Compound; Symmetry; Theory; Maximum spin moment within an atomic sphere [μ_B]
AlMnMoB; No. 164; ML-r2SCAN; 2.52
Fe8Si8Ag7Pt; Pnma; ML-r2SCAN; 2.16
Co10Zn9Mn3Ge12; No. 69; ML-r2SCAN; 3.78
AgCuFeNaF7; No. 19; ML-r2SCAN+U+rVV10; 4.00
MnNa2S3; No. 12; ML-r2SCAN; 2.98
InCo4Ti5; No. 123; ML-r2SCAN; 1.50
NbHf10CoBa12O36; No. 160; ML-r2SCAN+rVV10; 2.41
RuCa2O4; No. 55; ML-r2SCAN+U; 1.21
Ir2O2CN2; No. 164; ML-r2SCAN; 0.48
Ru3Mg2As; No. 166; ML-r2SCAN; 0.60
NiCu2GaO4; P-3m1; ML-r2SCAN+U; 1.53
Y2Co5P4; Fmmm; ML-r2SCAN; 0.85
Zr8CuCr2; No. 12; ML-r2SCAN; 3.01
W3AlV12; No. 47; ML-r2SCAN; 0.57
PbNiY; No. 189; ML-r2SCAN; 0.26
NiBAuC; No. 1; ML-r2SCAN; 0.45
MoLaAc2O6; No. 14; ML-r2SCAN+U; 1.81
MnSeHCl; No. 4; ML-r2SCAN+U+rVV10; 4.35
PbZnVO5H; No. 19; ML-r2SCAN+U; 0.92
SrMnSe2O8; No. 2; ML-r2SCAN; 4.21
MnMg14Sb; No. 187; ML-r2SCAN; 4.25
Ag5NiSbF2; No. 121; ML-r2SCAN; 0.75
V4CoAs3; No. 194; ML-r2SCAN; 1.64
VMg3Br8; No. 166; ML-r2SCAN+U+rVV10; 2.64